Crystal, Symmetry, System, Method, Remark, Transition level above valence band (0/-1) [eV]
AgCuCdSiS4, I-4, Ag vacancy, ML-r2SCAN with HSE06 band edges, further charges may be stable, 0.11